# Surrogate-model predictions for real and hypothetical materials (not calculations)

[ML-r²SCAN+D3] arsenic-tellurium-selenium glass (39 at.% As, 48 at.% Te and 13 at.% Se) (remark: a learned potential made the glass): form. energy = 0.10 eV per atom
[ML-r2SCAN] Si₃₁.₁Al₇.₃O₃₈.₂N₂₃.₄ glass (remark: a learned potential made the glass): form. energy = -2.14 eV per atom
[ML-r2SCAN] Si₂₀Al₈.₉La₈.₁O₅₈N₅ glass (remark: a learned potential made the glass): form. energy = -2.99 eV per atom
[ML-r2SCAN] Ti-Si-Sc-O glass (cation ratio Ti:Si:Sc = 45:38:17) (remark: a learned potential made the glass): form. energy = -3.05 eV per atom
[ML-r2SCAN] Si₂₁.₇Ta₁₁.₇La₁O₄₈.₅N₁₇.₁ glass (remark: a learned potential made the glass): form. energy = -2.37 eV per atom
[ML-r2SCAN] amorphous Ti59Si41 oxynitride with 40% N (remark: a learned potential made the glass): form. energy = -2.13 eV per atom
[ML-r2SCAN] Si-La-Y-O glass (cation ratio Si:La:Y = 68:22:10) (remark: a learned potential made the glass): form. energy = -3.19 eV per atom
[ML-r²SCAN+D3] gallium-silicon-selenium-sulfur glass (6 at.% Ga, 4 at.% Si, 39 at.% Se and 51 at.% S) (remark: a learned potential made the glass): form. energy = -0.07 eV per atom
[ML-r2SCAN] Si₂₈.₈Ti₇.₆O₄₅.₂N₁₈.₄ glass (remark: a learned potential made the glass): form. energy = -2.31 eV per atom
[ML-r²SCAN+D3] silicon-arsenic-antimony-tellurium-sulfur glass (14 at.% Si, 22 at.% As, 15 at.% Sb, 37 at.% Te and 12 at.% S) (remark: a learned potential made the glass): form. energy = -0.04 eV per atom
[ML-r²SCAN+D3] germanium-silicon-arsenic-tellurium-selenium glass (5 at.% Ge, 10 at.% Si, 21 at.% As, 40 at.% Te and 24 at.% Se) (remark: a learned potential made the glass): form. energy = -0.03 eV per atom
[ML-r²SCAN+D3] germanium-arsenic-selenium glass (10 at.% Ge, 31 at.% As and 59 at.% Se) (remark: a learned potential made the glass): form. energy = -0.07 eV per atom